# Estimates from a network trained on simulations for possibly hypothetical materials

## (311)-oriented cubic SnGe7 surface [P-43m]
ML-r²SCAN results
surface energy per unit area: 1.02 J/m^2

## triclinic ScI2Cl [P-1]
ML-r2SCAN+rVV10 results
formation energy per atom: -1.80 eV atom⁻¹

## monoclinic NiPbK2O4 [P2/m]
ML-r²SCAN results
G: 49 GPa

## NbP (001) on a KLaO2 (10-14) substrate
ML-r2SCAN+rVV10 results
remark: this method failed a lab check
work of separation: 1.38 J/m^2

## Hg impurity in Ta at T = 700 K
ML-r²SCAN results
free energy change per solute atom on segregation from the bulk to grain boundaries: -0.49 eV

## Cs2GeF6 (111) on a Ru (10-10) substrate
ML-r2SCAN+rVV10 results
remark: this method failed a lab check
work of separation: 0.57 J/m^2

## Au(111) on WO3(−101) (monoclinic tungsten trioxide structure)
ML-r2SCAN+rVV10 results
remark: this method failed a lab check
work of separation: 0.37 J/m^2

## (2-1-13)-oriented rhombohedral V2MnCa9Li3N11 surface [R-3], from the bulk band edges
ML-r²SCAN results
valence band maximum below the vacuum level: 2.43 eV

## junction between GaAs0.8125Sb0.1875 and Al0.4375Ga0.5625As on a (001) GaAs substrate
ML-HSE06 + SOC results
remark: this method failed a lab check
VBM of the first layer relative to the second layer: 0.56 eV

## rhombohedral Mo3Zn2O8 [R-3m]
ML-r²SCAN results
hole effective mass: 4.8 m_0

## monoclinic CaIn2C2H10 [C2]
ML-r2SCAN and r2SCAN+rVV10 results
low-frequency dielectric constant: 7.6

## tetragonal ZnGaTi3 [P4/nmm]
ML-r²SCAN results
G: 60 GPa

## (11-20)-oriented rhombohedral AlGaF6 surface [R-3], from the bulk band edges
ML-r²SCAN results
valence band maximum below the vacuum level: 11.72 eV

## Zr20MnCu2Bi6Sb7 [R-3m], (10-11) surface
ML-GGA-PBEsol results
surface energy per unit area: 1.35 J/m^2

## monoclinic VHgTlO4 [C2]
ML-r²SCAN results
estimated VBM–CBM gap: 2.73 eV

## cubic Cd8Te7S [F-43m], Cd vacancy migration, ion charge: 2, path: the easiest
ML-HSE06 on a learned potential's paths results
migration energy ΔEm: 0.88 eV

## SiO2/HfO2 (amorphous, oxide dipole layer with Tm/Sc = 50/50)
ML-r²SCAN results
remark: a learned potential made the glass; this method failed a lab check; the HfO2 is largely crystalline
threshold voltage shift: -0.189 V

## (100)-oriented cubic In5AuSe8 surface [F-43m]
ML-r²SCAN results
surface energy per unit area: 0.26 J/m^2

## monoclinic MnNa2GeO4 [Pc]
ML-r2SCAN, with HSE06's ε∞ results
low-frequency dielectric constant: 5.87

## monoclinic Sr3B2S6 [C2/c], Mn substituting for Sr
ML-r2SCAN with HSE06 band edges results
remark: further charges may be stable
transition level ε(-/0) measured from the VBM: 2.62 eV

## tetragonal Sn3HfS6O2 [P4/nmm]
ML-HSE06 results
remark: without LO-TO splitting
highest Γ-point phonon frequency: 614 1/cm

## orthorhombic Os5Si [Cmmm]
ML-r²SCAN results
formation energy per atom: 0.09 eV atom⁻¹

## Ta (111)/Sb2Te3 monolayer
ML-r2SCAN+rVV10 results
rigid work of separation: 4.90 J/m^2

## monoclinic Na3OsO6H2 [P2_1/m]
ML-r²SCAN results
estimated VBM–CBM gap: 0.77 eV

## Sc (0001)/PdS2 monolayer
ML-r2SCAN+rVV10 results
rigid work of separation: 6.79 J/m^2

## B in Mo at 800 K
ML-r²SCAN results
free energy change per solute atom on segregation from the bulk to grain boundaries: -2.91 eV

## CdSc2O4 [Fd-3m], at 300 K
ML-r2SCAN+U results
lattice thermal conductivity κl in the absence of isotopic disorder: 13.6 W/(m K)

## triclinic Sn4Zn2Au [P1]
ML-r²SCAN results
plasma frequency: 4.93 eV

## BaZnO2 (10-10) on a K2S3 (110) substrate, coincidence cell 2
ML-r2SCAN+rVV10 results
remark: this method failed a lab check
work of separation: 0.71 J/m^2

## Se44Ge21Te19Sb16 glass
an ML model of a learned potential results
density (d): 4.83 g/cm3

## Li (110)/orthorhombic perovskite-structured CaTiO3 (100) interface
ML-r2SCAN+rVV10 results
remark: this method failed a lab check
work of separation: 1.55 J/m^2

## monoclinic MoAs2O6 [C2/c]
ML-r2SCAN+U results
formation energy per atom: -1.55 eV atom⁻¹